Neural-network predictions for real and hypothetical materials (not first-principles results):

Q: What does ML-r²SCAN give for CrNb2B6 (P6/mmm)?
A: The Poisson ratio (ν) is 0.182.

Q: What does ML-r2SCAN+U give for Mn3Sb(VO4)4 (Pm)?
A: The Poisson ratio (ν) is 0.248.

Q: What does ML-r2SCAN+U give for WNiO3 (Pnma)?
A: The Poisson ratio (ν) is 0.308.

Q: What does ML-r²SCAN give for K2SiAs10P2 (Fddd)?
A: The Poisson ratio (ν) is 0.280.